Estimates, from a fitted model

Q: What is the ML-estimated Knoop hardness of Hg3NiF8?
A: 2.29 GPa.